Estimates, from a fitted model

ML-estimated mean atomic volume [Å³ per atom]:
IrS3O9N3 is 14.9
ZnRb₁₄P₁₆ is 31
Pd₁₁In₂₀Y₄ is 20
Rh₃Ga₂Tb is 16.4
BiC₃OCl₉H₆ is 19.0
Cu₃PdSe₂ is 16.4
niobium diphosphide (NbP₂) is 15.6
ZnSrTe₂O₇ is 13.5